Within ML-optB86b-vdW, strontium metaantimonate (space group P1, triclinic) is found to have a predicted energy band gap of 2.13 eV.
An Al-on-Be substitution (Al(Be)) in Li2BeSnSe4 (space group I-4, tetragonal) was studied in ML-DD-RSH-CAM (remark: further charges may be stable), where its trap level E_t − E_v (+1/0) equals 2.99 eV.
monolayer ZrSe3/Cd(0001) was studied in ML-r2SCAN+rVV10 with HSE06 band edges (remark: this method failed a lab check), where its n-type Schottky barrier height equals 0.38 eV.
Ca2SnO4(010) with a BeO(11-20) overlayer, coincidence cell 4 was studied in ML-r2SCAN+rVV10 (remark: this method failed a lab check), where its interfacial work of separation equals 1.41 J/m².
amorphous Ta64Si31Ba5 oxide was studied in ML-r2SCAN meta-GGA (remark: a learned potential made the glass), where its static k value equals 12.2.
LaH2 on GaN(0001) was studied in ML-r2SCAN meta-GGA, where its interfacial energy γ equals 0.74 J/m².
A neutral Sn vacancy (V(Sn)) in Sr5Al2Sn5 (space group Cmmm, orthorhombic) (Sn-rich limit) was studied in ML-r2SCAN meta-GGA, where its formation energy E_f equals 1.33 eV.
the HoS(100)/SrF2(111) interface was studied in ML-r2SCAN+rVV10 with HSE06 band edges (remark: this method failed a lab check; 4f levels left out), where its n-type Schottky barrier height equals 1.11 eV.
Within ML-r2SCAN with HSE06 band edges, a Nb4N5/GaN(10-10) Schottky contact (remark: this method failed a lab check) is found to have an n-type Schottky barrier height of 0.76 eV.
Within ML-r2SCAN meta-GGA, amorphous Al65Si30La5 oxide (remark: a learned potential made the glass) is found to have a predicted electronic gap counting tail states of 4.26 eV.
Within ML-r2SCAN meta-GGA, Ba6Ti3Te2O18(0001) (space group R-3m, rhombohedral) is found to have an ionization energy of 4.86 eV.
The (010) facet of Nd2VO4(AsO4) (space group P1, triclinic) was studied in ML-RPBE, where its CO adsorption energy (RPBE) equals -0.17 eV.
Within ML-r2SCAN meta-GGA, K2Er2B2SeO10(11-3) (space group P2_1/c, monoclinic) (remark: 4f levels left out) is found to have an ionization energy of 5.17 eV.
Within ML-r2SCAN meta-GGA, Ba8CuIn2 (space group I4/mcm) is found to have a bare plasma frequency ω_pl of 1.40 eV.
Within ML-r2SCAN meta-GGA, a neutral C vacancy (V(C)) in DyTaC2 (space group R-3m, rhombohedral) (C-rich limit) is found to have a formation energy E_f of 0.47 eV.
Within ML-r2SCAN+U, Ba3Ti2VO9(001) (space group C2/m, monoclinic) (from the bulk band edges) is found to have an ionization energy of 3.42 eV.
Within ML-r2SCAN meta-GGA, the (11-20) surface of TiTa3Cr8 (space group P3m1) is found to have an E_vac − E_F of 4.25 eV.
Within ML-r2SCAN+U+rVV10 and HSE06, Cs3I2Cl9 (space group C2/c) is found to have a high-frequency dielectric constant ε_∞ of 3.49.
the V2GaC(0001)/BeAl2O4(100) interface was studied in ML-r2SCAN+rVV10 with HSE06 band edges (remark: this method failed a lab check), where its n-type Schottky barrier height equals 4.14 eV.
amorphous La45Si29Sc26 oxide was studied in ML-r2SCAN meta-GGA (remark: a learned potential made the glass), where its formation energy equals -3.47 eV per atom.
Na2LiTaMo2O6 (space group P-1, triclinic) was studied in ML-r2SCAN meta-GGA, where its lattice contribution to the thermal conductivity at 300 K (directional average, single isotope per element, r2SCAN + BTE) equals 9.1 W m-1 K-1.
Within ML-r2SCAN+rVV10 with HSE06 band edges, the HfC(100)/LaOF(001) interface (remark: this method failed a lab check) is found to have an n-type Schottky barrier height of 3.10 eV.
an AlGaSb (Al content 56.25%)/Al0.125Ga0.875As0.9375P0.0625 heterostructure on a (001) GaAs substrate was studied in ML-HSE06 with spin–orbit coupling (remark: this method failed a lab check), where its VBO (Al0.5625Ga0.4375Sb relative to Al0.125Ga0.875As0.9375P0.0625) equals 1.01 eV.
largely disordered LaY on top of amorphous Al2O3 was studied in ML-r2SCAN meta-GGA (remark: a learned potential made the glass; this method failed a lab check), where its effective workfunction Φ_eff equals 3.29 eV.
Within ML-HSE06 hybrid DFT, CuGeS3 (space group P2_1/m, monoclinic) is found to have a predicted energy band gap of 0.05 eV.
Within ML-r2SCAN+rVV10, SrTiO3(100) with an Ag(111) overlayer (remark: this method failed a lab check) is found to have an interfacial work of separation of 0.89 J/m².
Within ML-r2SCAN+rVV10, MgSb2O(BO3)2 (space group P6_3/m, hexagonal) is found to have a predicted energy band gap of 3.47 eV.
Within an ML model of a learned potential, amorphous In60Ta32Si5Ti3 oxide is found to have a mass density of 5.65 g cm⁻³.
HfZr10Ge9 (space group Cmce) was studied in ML-r2SCAN meta-GGA, where its shear modulus G equals 78 GPa.
Within an ML model of a learned potential, amorphous Si62Mg38 oxide is found to have a mass density of 2.48 g cm⁻³.
Within ML-r2SCAN meta-GGA, Ru3Bi on amorphous SiO2 (remark: a learned potential made the glass) is found to have an unrelaxed W_sep of 0.05 J/m².
Within ML-r2SCAN meta-GGA, Co3Mo on top of amorphous Al2O3, with 2 interfacial O atoms per nm² (remark: a learned potential made the glass) is found to have an unrelaxed W_sep of 1.95 J/m².